Estimates, from a fitted model

# ML-estimated fundamental gap [eV]; ML-estimated ε_0; ML-estimated volume per atom [Å³]; ML-estimated characteristic Debye temperature [K]
Ga4Sb3S10, 2.15 19.9 23.9 229
RhI2.5Br0.5, 1.19 7.4 31.4 136
Cmm2 Cu3Ta0.6Nb0.4Se2S2, 2.27 6.8 21.3 246
Sr0.36Ca1.64NiOsO6, 0.35 16.2 11.51 419
Al5Si3N, 0.96 21.6 16.42 527
Ca5Au3O9F, 2.45 11.7 13.58 350
Cs2AgLu0.62Sb0.38Cl6, 3.41 9.5 30.4 170
LiAl0.9Ga0.1Te2, 2.72 8.0 29.2 202
Li2ZnSn0.94Ti0.06Se4, 1.87 8.7 24.5 233
Cd0.97Zn0.03Se, 1.75 9.6 27.9 185
P21/c SiSnTe3, 0.88 21.0 31.6 151
Pnma GeS0.98O0.02, 1.62 19.9 20.6 270
Er2.55Dy0.45Ca0.5SiS7, 2.60 15.7 20.9 302
Li6ZnSe4, 3.47 8.6 18.70 335
ZnHfN2, 2.69 32.4 12.16 412
FeAsP, 0.22 31.8 14.00 604
Sr2SmTaO6, 4.44 26.9 14.50 411
Cu5Pt2O7, 1.29 10.5 11.05 300
Tl4Cd0.3Hg0.7I6, 2.46 18.5 37.8 95.2
PdSbP, 0.40 23.8 19.70 314
CsNd1.4Y0.6CuSe4, 1.54 13.7 28.0 208
Mo3RuS6Cl20, 1.66 5.3 26.1 158
CdIn2Se1.6Te2.4, 1.34 11.1 31.8 169
P2_1/c Nd2ZnPdO6, 1.81 19.2 12.12 386
Zn3Ag2Ge2Se8, 1.67 10.6 24.0 224
Lu0.9Bi0.1PO4, 6.29 10.0 12.15 443
Ca4.5Sr0.5As3, 1.63 15.8 27.9 293
Cd1.75Ca0.25GeO4, 3.45 10.3 13.56 328
SrBiS2Cl, 1.35 32.4 26.4 209
CsCu2BCl2O3, 2.92 5.5 19.46 217
La3Al5S12, 3.24 13.8 22.0 338
SrAlAgTe3, 1.63 13.4 29.9 181